Q: What does ML-HSE06 + spin-orbit coupling give for InP0.125Sb0.875/Cd0.875Mg0.125S0.1875Te0.8125 on In0.125Al0.875Sb(110) (remark: this method failed a lab check)?
A: The barrier height for holes going from the first layer to the second layer is 0.96 eV.

Task: estimate the ML-r2SCAN+rVV10 with HSE06 band edges result for single-layer SnS on a TaSe$_{2}$ electrode (remark: this method failed a lab check).
Answer: φ$_{Bn}$ 1.90 eV

Task: estimate the ML-r2SCAN and r2SCAN+rVV10 result for Ga2TeS6 (R3).
Answer: optical permittivity ε$_{opt}$ 7.79

Task: estimate the ML-r2SCAN+rVV10 result for triclinic Ca1 F1 Sb1 Zn1 (P-1).
Answer: bulk modulus B$_{0}$ 49.6 GPa

Task: estimate the ML-r2SCAN+rVV10 with HSE06 band edges result for cubic KBr(100)/tetragonal Si$_{3}$Ge(112) [diamond structure (110)].
Answer: barrier height for holes going from the film to the substrate -2.70 eV

Q: What does ML-r2SCAN+rVV10 give for tetragonal Bi32 Nb32 Ta7 V1 (I4/m)?
A: The bulk modulus B$_{0}$ is 71 GPa.

Q: What does ML-HSEsol give for stannite-type Cu$_{2}$HgSnS$_{4}$?
A: The estimated bandgap is 0.74 eV.

Q: What does ML-HSE give for SrBi2Sb2 (R-3m)?
A: The estimated bandgap is 0.00 eV.